ML-DFT-r2SCAN predicts that a neutral Br vacancy in CsHf2Ni3Te2Br10 [P-1] (Br-rich) has a defect formation enthalpy ΔHf of 2.39 eV.
ML-DFT-r2SCAN predicts that a neutral missing Al atom in Pd₂Al₉ [No. 14] (Al-rich) has a defect formation enthalpy ΔHf of 0.81 eV.
ML-DFT-r2SCAN gives a neutral Sn vacancy in Ca2Pt2AlSn3 [Cm] (Sn-rich) a defect formation enthalpy ΔHf of 1.45 eV.
ML-DFT-r2SCAN predicts that a neutral missing Tc atom in TcBO₄ [No. 141] (Tc-rich) has a defect formation enthalpy ΔHf of 6.21 eV.
ML-r²SCAN+rVV10 predicts that a neutral missing Se atom in InAsSe₃ [No. 162] (Se-rich) has a defect formation enthalpy ΔHf of 1.34 eV.
ML-DFT-r2SCAN predicts that a neutral missing Br atom in Li₅S₂Br [No. 44] (Br-rich) has a defect formation enthalpy ΔHf of 4.55 eV.
ML-r²SCAN+rVV10 predicts that a neutral missing S atom in Na₂S·5H₂O [No. 63] (S-rich) has a defect formation enthalpy ΔHf of 3.19 eV.
ML-DFT-r2SCAN gives a neutral missing O atom in ZrHf₂O₆ [No. 1] (O-rich) a defect formation enthalpy ΔHf of 6.55 eV.
ML-r²SCAN+rVV10 predicts that a neutral missing W atom in TaW₁₇MoS₃₅ [No. 8] (W-rich) has a defect formation enthalpy ΔHf of 4.90 eV.
ML-DFT-r2SCAN gives a neutral missing Zn atom in Re₂Zn₃ [No. 129] (Zn-rich) a defect formation enthalpy ΔHf of 0.76 eV.
ML-DFT-r2SCAN gives a neutral missing In atom in AcInO₃ [No. 62] (In-rich) a defect formation enthalpy ΔHf of 8.38 eV.
ML-DFT-r2SCAN predicts that a neutral missing O atom in CuTa₃O₈ [No. 72] (O-rich) has a defect formation enthalpy ΔHf of 4.92 eV.
ML-DFT-r2SCAN gives a neutral missing Se atom in MnCrSe₄ [No. 6] (Se-rich) a defect formation enthalpy ΔHf of 1.20 eV.
ML-DFT-r2SCAN predicts that a neutral missing O atom in Ca₄PtO₆ [No. 167] (O-rich) has a defect formation enthalpy ΔHf of 3.47 eV.
ML-DFT-r2SCAN gives a neutral missing Zr atom in Zr₅N₆ [No. 193] (Zr-rich) a defect formation enthalpy ΔHf of 3.36 eV.
ML-DFT-r2SCAN predicts that a neutral missing La atom in LaMgRhSn₂ [No. 129] (La-rich) has a defect formation enthalpy ΔHf of 4.16 eV.
ML-DFT-r2SCAN gives a neutral missing O atom in HoY₇O₁₂ [No. 24] (O-rich) a defect formation enthalpy ΔHf of 7.00 eV.
ML-DFT-r2SCAN gives a neutral missing Sc atom in Sc₄CoC₃ [No. 194] (Sc-rich) a defect formation enthalpy ΔHf of 4.24 eV.
ML-DFT-r2SCAN predicts that a neutral missing N atom in YTa₂N₄ [No. 62] (N-rich) has a defect formation enthalpy ΔHf of 3.15 eV.
ML-r²SCAN+U predicts that a neutral Rh vacancy in MgFeRhO4 [P4122] (Rh-rich) has a defect formation enthalpy ΔHf of 3.65 eV.
ML-DFT-r2SCAN predicts that a neutral missing N atom in Mg₃B₂N₄ [No. 71] (N-rich) has a defect formation enthalpy ΔHf of 4.00 eV.
ML-r²SCAN+rVV10 gives a neutral Sm vacancy in Sm2OS2 [P4/nmm] (Sm-rich) a defect formation enthalpy ΔHf of 10.23 eV.
ML-DFT-r2SCAN predicts that a neutral missing Hf atom in SrHfN₂ [No. 129] (Hf-rich) has a defect formation enthalpy ΔHf of 9.90 eV.
ML-DFT-r2SCAN gives a neutral missing O atom in ZnTiO₃ [No. 12] (O-rich) a defect formation enthalpy ΔHf of 4.80 eV.
ML-DFT-r2SCAN gives a neutral missing S atom in C₁₂H₈MnN₄S₂ [No. 15] (S-rich) a defect formation enthalpy ΔHf of 1.23 eV.
ML-DFT-r2SCAN gives a neutral missing Ni atom in Nd₃Ni₆Ir₂ [No. 229] (Ni-rich) a defect formation enthalpy ΔHf of 0.98 eV.
ML-DFT-r2SCAN gives a neutral missing O atom in SrNbO₂ [No. 62] (O-rich) a defect formation enthalpy ΔHf of 6.11 eV.
ML-DFT-r2SCAN predicts that a neutral missing Si atom in Sr₅Si₂N₆ [No. 19] (Si-rich) has a defect formation enthalpy ΔHf of 6.97 eV.
ML-DFT-r2SCAN predicts that a neutral missing Ni atom in Y₄Th₃Ga₉Ni₂ [No. 129] (Ni-rich) has a defect formation enthalpy ΔHf of 1.36 eV.
ML-DFT-r2SCAN predicts that a neutral Ba vacancy in Ba3Sc(BO3)3 [R-3] (Ba-rich) has a defect formation enthalpy ΔHf of 10.04 eV.
ML-DFT-r2SCAN gives a neutral missing Na atom in Na₃InGa₂Se₆ [No. 82] (Na-rich) a defect formation enthalpy ΔHf of 3.08 eV.
ML-DFT-r2SCAN gives a neutral missing Li atom in Li₂GeS₃ [No. 44] (Li-rich) a defect formation enthalpy ΔHf of 3.59 eV.